Ga<sub>0.3125</sub>In<sub>0.6875</sub>P/Ga<sub>0.375</sub>Al<sub>0.625</sub>As interface (substrate: GaAs(001)) / ML-HSE06 + spin-orbit coupling (remark: this method failed a lab check) / conduction-band edge of the second layer above that of the first layer 0.35 eV
InAs0.375Sb0.625/In0.4375Al0.125Ga0.4375As on In0.3125Ga0.6875As(110) / ML-HSE06 + spin-orbit coupling (remark: this method failed a lab check) / conduction-band edge of the second layer above that of the first layer 0.20 eV
Al<sub>0.5</sub>In<sub>0.5</sub>As/InAs interface (substrate: GaSb(001)) / ML-HSE06 + spin-orbit coupling (remark: this method failed a lab check) / conduction-band edge of the second layer above that of the first layer -0.62 eV
In0.9375Ga0.0625As0.5P0.5/In0.5625Ga0.4375As on AlP0.6875Sb0.3125(001) / ML-HSE06 + spin-orbit coupling (remark: this method failed a lab check) / conduction-band edge of the second layer above that of the first layer -0.05 eV
Hg<sub>0.5</sub>Zn<sub>0.375</sub>Mg<sub>0.125</sub>S/Zn<sub>0.25</sub>Cd<sub>0.1875</sub>Mg<sub>0.5625</sub>S interface (substrate: GaAs(001)) / ML-HSE06 + spin-orbit coupling (remark: this method failed a lab check) / conduction-band edge of the second layer above that of the first layer 1.22 eV
Ga<sub>0.4375</sub>In<sub>0.5625</sub>As/Ga<sub>0.0625</sub>Al<sub>0.9375</sub>Sb interface (substrate: InP(001)) / ML-HSE06 + spin-orbit coupling (remark: this method failed a lab check) / conduction-band edge of the second layer above that of the first layer 0.88 eV
In<sub>0.9375</sub>Ga<sub>0.0625</sub>As<sub>0.9375</sub>Sb<sub>0.0625</sub>/In<sub>0.5</sub>Ga<sub>0.5</sub>As<sub>0.3125</sub>P<sub>0.6875</sub> interface (substrate: InAs(001)) / ML-HSE06 + spin-orbit coupling (remark: this method failed a lab check) / conduction-band edge of the second layer above that of the first layer 0.41 eV
AlSb/InSb<sub>0.3125</sub>P<sub>0.6875</sub> interface (substrate: GaSb(001)) / ML-HSE06 + spin-orbit coupling (remark: this method failed a lab check) / conduction-band edge of the second layer above that of the first layer -1.01 eV
InAs0.375P0.625/Hg0.25Mg0.75S0.875Te0.125 on InP(001) / ML-HSE06 + spin-orbit coupling (remark: this method failed a lab check) / conduction-band edge of the second layer above that of the first layer 0.34 eV
Cd0.8125Mg0.1875S0.8125Te0.1875/Si0.03125Ge0.96875 on GaAs(001) / ML-HSE06 + spin-orbit coupling (remark: this method failed a lab check) / conduction-band edge of the second layer above that of the first layer 0.32 eV
In<sub>0.3125</sub>Ga<sub>0.6875</sub>As<sub>0.75</sub>Sb<sub>0.25</sub>/AlSb<sub>0.3125</sub>As<sub>0.6875</sub> interface (substrate: InP(001)) / ML-HSE06 + spin-orbit coupling (remark: this method failed a lab check) / conduction-band edge of the second layer above that of the first layer 0.61 eV
AlSb<sub>0.4375</sub>As<sub>0.5625</sub>/Al<sub>0.4375</sub>Ga<sub>0.5625</sub>As<sub>0.75</sub>Sb<sub>0.25</sub> interface (substrate: GaAs(110)) / ML-HSE06 + spin-orbit coupling (remark: this method failed a lab check) / conduction-band edge of the second layer above that of the first layer 0.36 eV
InP<sub>0.1875</sub>As<sub>0.8125</sub>/Al<sub>0.4375</sub>In<sub>0.5625</sub>Sb interface (substrate: GaSb(001)) / ML-HSE06 + spin-orbit coupling (remark: this method failed a lab check) / conduction-band edge of the second layer above that of the first layer 1.17 eV
GaSb<sub>0.75</sub>As<sub>0.25</sub>/GaAs interface (substrate: GaAs(001)) / ML-HSE06 + spin-orbit coupling (remark: this method failed a lab check) / conduction-band edge of the second layer above that of the first layer -0.18 eV
MgSe<sub>0.4375</sub>S<sub>0.5625</sub>/ZnTe<sub>0.5625</sub>S<sub>0.4375</sub> interface (substrate: Si(001)) / ML-HSE06 + spin-orbit coupling (remark: this method failed a lab check) / conduction-band edge of the second layer above that of the first layer 0.00 eV
Al0.5625Ga0.4375As0.6875P0.3125/Al0.0625Ga0.9375As on GaAs(001) / ML-HSE06 + spin-orbit coupling (remark: this method failed a lab check) / conduction-band edge of the second layer above that of the first layer -0.14 eV
In<sub>0.5625</sub>Al<sub>0.4375</sub>As<sub>0.6875</sub>P<sub>0.3125</sub>/In<sub>0.1875</sub>Al<sub>0.8125</sub>As<sub>0.625</sub>Sb<sub>0.375</sub> interface (substrate: In<sub>0.75</sub>Al<sub>0.25</sub>As(001)) / ML-HSE06 + spin-orbit coupling (remark: this method failed a lab check) / conduction-band edge of the second layer above that of the first layer 0.45 eV
In<sub>0.375</sub>Al<sub>0.125</sub>Ga<sub>0.5</sub>As<sub>0.9375</sub>P<sub>0.0625</sub>/In<sub>0.75</sub>Al<sub>0.25</sub>As<sub>0.75</sub>P<sub>0.25</sub> interface (substrate: InP(001)) / ML-HSE06 + spin-orbit coupling (remark: this method failed a lab check) / conduction-band edge of the second layer above that of the first layer 0.09 eV
In<sub>0.125</sub>Al<sub>0.125</sub>Ga<sub>0.75</sub>N/GaN interface (substrate: AlN(10−10)) / ML-HSE06 + spin-orbit coupling (remark: this method failed a lab check) / conduction-band edge of the second layer above that of the first layer 0.26 eV
Ge0.96875Sn0.03125/In0.0625Al0.4375Ga0.5As on In0.0625Ga0.9375As(001) / ML-HSE06 + spin-orbit coupling (remark: this method failed a lab check) / conduction-band edge of the second layer above that of the first layer 0.34 eV
Al<sub>0.25</sub>In<sub>0.75</sub>As/Ga<sub>0.125</sub>In<sub>0.875</sub>As interface (substrate: In<sub>0.8125</sub>Ga<sub>0.1875</sub>As(001)) / ML-HSE06 + spin-orbit coupling (remark: this method failed a lab check) / conduction-band edge of the second layer above that of the first layer -0.33 eV
MgS0.6875Se0.3125/Si on Ge(110) / ML-HSE06 + spin-orbit coupling (remark: this method failed a lab check) / conduction-band edge of the second layer above that of the first layer -0.60 eV
In<sub>0.1875</sub>Al<sub>0.125</sub>Ga<sub>0.6875</sub>As/In<sub>0.125</sub>Al<sub>0.3125</sub>Ga<sub>0.5625</sub>P<sub>0.875</sub>Sb<sub>0.125</sub> interface (substrate: Al<sub>0.5</sub>Ga<sub>0.5</sub>As(001)) / ML-HSE06 + spin-orbit coupling (remark: this method failed a lab check) / conduction-band edge of the second layer above that of the first layer 0.22 eV
InP/In0.375Ga0.625As on GaSb(001) / ML-HSE06 + spin-orbit coupling (remark: this method failed a lab check) / conduction-band edge of the second layer above that of the first layer -0.38 eV